Estimates from a network trained on simulations for materials that may not exist (not simulated directly):

Calculations on BaIr3Cu2 [P6/mmm] with ML-DFT (r2SCAN) yield a quasi-static Q_LSPR (−ε1/ε2) at 633 nm of 0.4.
Calculations on Ti5CO2V2 [R-3m] with ML-DFT (r2SCAN) yield a quasi-static Q_LSPR (−ε1/ε2) at 633 nm of 0.0.